Machine-learning estimates, not calculations

formula	functional	remark	interfacial work of separation [J/m^2]
orthorhombic Bi2Al4O9(100)/orthorhombic GdScO3(001) junction	ML-r2SCAN+rVV10	-	0.84
hexagonal LaCu2(10-11)/orthorhombic IrGe(101) junction	ML-r2SCAN+rVV10	-	2.77
cubic NiSi2(110)/hexagonal YCu5(10-10) junction	ML-r2SCAN+rVV10	-	2.75
monoclinic TiO(001)/orthorhombic SrSn(001) junction	ML-r2SCAN+rVV10	-	1.35
I41md NbP(101) on P63/mmc CuS(0001)	ML-r2SCAN+rVV10	-	2.15
rhombohedral CuRhO2(10-14)/cubic Si(110) junction	ML-r2SCAN+rVV10	-	3.34
P4/mmm BaNb4O6(001) on C2/m TiO(201)	ML-r2SCAN+rVV10	-	1.97
hexagonal VB2(10-12)/cubic ScSb(100) junction	ML-r2SCAN+rVV10	-	2.74
P63/mmc NbSe2(0001) on F-43m ZrCoBi(110)	ML-r2SCAN+rVV10	this method failed a lab check: work of separation	1.5
cubic BaMoO3(111)/rhombohedral ZnSnF6(01-12) junction	ML-r2SCAN+rVV10	this method failed a lab check: work of separation	3.26
TaN(10-10) (P-6m2)/cubic ThSe(100) junction	ML-r2SCAN+rVV10	-	2.33
cubic HfMo2(100)/orthorhombic NaMgF3(010) junction	ML-r2SCAN+rVV10	this method failed a lab check: work of separation	1.3